Estimates for ideal, clean interfaces

{"compound": "Ge(100) (Fd-3m)/CdCl2(0001) (R-3m) junction", "method": "surrogate r2SCAN+rVV10", "separation work [J/m²]": 0.19}
{"compound": "Cr2AlC(10-10) (P63/mmc)/GeO2(110) (P42/mnm) junction", "method": "surrogate r2SCAN+rVV10", "remark": "this method failed a lab check: work of separation", "separation work [J/m²]": 1.62}
{"compound": "Hf5Te4(100) (I4/m)/La2Zr2O7(110) (Fd-3m) junction", "method": "surrogate r2SCAN+rVV10", "remark": "this method failed a lab check: work of separation", "separation work [J/m²]": 1.16}
{"compound": "I4/mmm Y2BiO2(101) on P-3m1 Nd2O3(0001)", "method": "surrogate r2SCAN+rVV10", "remark": "this method failed a lab check: work of separation", "separation work [J/m²]": 1.34}
{"compound": "Ca(111) (Fm-3m)/TbZn(110) (Pm-3m) junction", "method": "surrogate r2SCAN+rVV10", "separation work [J/m²]": 1.47}
{"compound": "In(001) (I4/mmm)/Si(100) (Fd-3m) junction", "method": "surrogate r2SCAN+rVV10", "remark": "this method failed a lab check: work of separation", "separation work [J/m²]": 1.5}
{"compound": "CuZn(110) in contact with B-terminated YB2(0001)", "method": "surrogate r2SCAN+rVV10", "remark": "this method has passed no lab check, and failed one on pairs that react", "ideal work of separation (W_sep) [J/m²]": 3.99}
{"compound": "TmTl(111) (Pm-3m)/MoGe2(100) (Pnma) junction", "method": "surrogate r2SCAN+rVV10", "separation work [J/m²]": 2.49}
{"compound": "NbGe2(10-11) (P6222)/MnPt(110) (P4/mmm) junction", "method": "surrogate r2SCAN+rVV10", "separation work [J/m²]": 2.98}
{"compound": "Bi(0001) on V-ended V3Si(001) (A15 structure)", "method": "surrogate r2SCAN+rVV10", "remark": "this method has passed no lab check, and failed one on pairs that react", "ideal work of separation (W_sep) [J/m²]": 1.78}
{"compound": "Co2MnGa(110) (Fm-3m)/Ca3WO6(10-1) (P21/c) junction", "method": "surrogate r2SCAN+rVV10", "remark": "this method failed a lab check: work of separation", "separation work [J/m²]": 1.79}
{"compound": "TbAs(100) (Fm-3m)/Hg3S2Cl2(100) (I213) junction", "method": "surrogate r2SCAN+rVV10", "remark": "this method failed a lab check: work of separation", "separation work [J/m²]": 1.02}